# Approximate values from a learned model for known or invented materials

Calculations on C8H5F3N2S (R3m, No. 160) with ML-r2SCAN+rVV10 yield a CBM effective mass of 4.5 m_0.
Calculations on KSr3Nb3In2O14 (P-1, No. 2) with ML-r2SCAN yield a CBM effective mass of 2.03 m_0.